# Approximate values from a learned model for real and hypothetical materials

Calculations on the cobalt(0001)/brookite-structured titanium dioxide (110) interface with ML-r2SCAN+rVV10 with HSE06 band edges yield a Schottky barrier to the conduction band of 0.44 eV. With ML-r2SCAN+rVV10 with HSE06 band edges, we obtain for Ag(001) on LiTaO3(11−20) (lithium niobate structure) a Schottky barrier to the conduction band of 1.14 eV. Calculations on the Cu3Au(111)/calcium fluoride (110) interface with ML-r2SCAN+rVV10 with HSE06 band edges yield a Schottky barrier to the conduction band of 4.62 eV. Calculations on Sn(100) on CaWO4(001) (scheelite structure) with ML-r2SCAN+rVV10 with HSE06 band edges yield a Schottky barrier to the conduction band of 1.16 eV. With ML-r2SCAN+rVV10 with HSE06 band edges, we obtain for the Pt3Sn(111)/corundum-structured alumina(11−20) interface a Schottky barrier to the conduction band of 3.69 eV. Calculations on the nickel(001)/diamond-structured carbon(001) interface with ML-r2SCAN+rVV10 with HSE06 band edges yield a Schottky barrier to the conduction band of 4.38 eV. Calculations on the ruthenium aluminide (110)/corundum-structured gallium oxide (0001) interface with ML-r2SCAN+rVV10 with HSE06 band edges yield a Schottky barrier to the conduction band of 1.34 eV. Calculations on the antimony(0001)/strontium fluoride (110) interface with ML-r2SCAN+rVV10 with HSE06 band edges yield a Schottky barrier to the conduction band of 5.05 eV. With ML-r2SCAN+rVV10 with HSE06 band edges, we obtain for the beryllium(0001)/β-gallia-structured gallium oxide (100) interface a Schottky barrier to the conduction band of 0.46 eV. Calculations on the lead(111)/corundum-structured indium oxide (01−12) interface with ML-r2SCAN+rVV10 with HSE06 band edges yield a Schottky barrier to the conduction band of -0.23 eV. With ML-r2SCAN+rVV10 with HSE06 band edges, we obtain for the nickel(001)/beryllium aluminate (101) interface a Schottky barrier to the conduction band of 4.55 eV. Calculations on the thallium(0001)/lanthanum scandate (001) interface with ML-r2SCAN+rVV10 with HSE06 band edges yield a Schottky barrier to the conduction band of 2.41 eV. Calculations on the titanium nitride (001)/potassium magnesium fluoride (110) interface with ML-r2SCAN+rVV10 with HSE06 band edges yield a Schottky barrier to the conduction band of 1.99 eV. Calculations on the iridium(001)/gallium nitride (11−20) interface with ML-r2SCAN+rVV10 with HSE06 band edges yield a Schottky barrier to the conduction band of 1.52 eV. With ML-r2SCAN+rVV10 with HSE06 band edges, we obtain for the CuZn(110)/calcium zirconate (001) interface a Schottky barrier to the conduction band of 1.93 eV. With ML-r2SCAN+rVV10 with HSE06 band edges, we obtain for RuAl(110) on SrO-ended SrTiO3(001) (cubic perovskite structure) a Schottky barrier to the conduction band of 0.70 eV. Calculations on Al3Sc(111) on TiO2(110) (rutile structure) with ML-r2SCAN+rVV10 with HSE06 band edges yield a Schottky barrier to the conduction band of 0.29 eV. Calculations on the zinc(0001)/lithium tantalate (11−20) interface with ML-r2SCAN+rVV10 with HSE06 band edges yield a Schottky barrier to the conduction band of 0.77 eV. Calculations on the iridium(111)/yttrium orthovanadate (110) interface with ML-r2SCAN+rVV10 with HSE06 band edges yield a Schottky barrier to the conduction band of 0.72 eV. With ML-r2SCAN+rVV10 with HSE06 band edges, we obtain for the nickel(111)/yttrium oxide (110) interface a Schottky barrier to the conduction band of 2.45 eV. Calculations on the lithium(110)/yttrium phosphate (100) interface with ML-r2SCAN+rVV10 with HSE06 band edges yield a Schottky barrier to the conduction band of 2.16 eV. Calculations on the calcium(111)/magnesium fluoride (100) interface with ML-r2SCAN+rVV10 with HSE06 band edges yield a Schottky barrier to the conduction band of 1.50 eV. Calculations on the titanium nitride (001)/calcium oxide (110) interface with ML-r2SCAN+rVV10 with HSE06 band edges yield a Schottky barrier to the conduction band of 1.40 eV. Calculations on Tl(0001) on CaSnO3(001) (orthorhombic perovskite structure) with ML-r2SCAN+rVV10 with HSE06 band edges yield a Schottky barrier to the conduction band of 0.73 eV. Calculations on the rhenium(0001)/lead tungstate (001) interface with ML-r2SCAN+rVV10 with HSE06 band edges yield a Schottky barrier to the conduction band of 1.53 eV. Calculations on the ruthenium(0001)/quartz-structured silica(0001) interface with ML-r2SCAN+rVV10 with HSE06 band edges yield a Schottky barrier to the conduction band of 2.70 eV. With ML-r2SCAN+rVV10 with HSE06 band edges, we obtain for the zinc(0001)/sodium chloride (110) interface a Schottky barrier to the conduction band of 2.83 eV. With ML-r2SCAN+rVV10 with HSE06 band edges, we obtain for the zinc(0001)/Si-terminated lanthanum oxyorthosilicate (010) interface a Schottky barrier to the conduction band of 2.11 eV. Calculations on V(110) on SiO2(111) (α-cristobalite structure) with ML-r2SCAN+rVV10 with HSE06 band edges yield a Schottky barrier to the conduction band of 3.70 eV. Calculations on the iridium(001)/lithium tantalate (11−20) interface with ML-r2SCAN+rVV10 with HSE06 band edges yield a Schottky barrier to the conduction band of 1.94 eV. Calculations on the platinum(001)/bismuth oxide (010) interface with ML-r2SCAN+rVV10 with HSE06 band edges yield a Schottky barrier to the conduction band of 1.69 eV.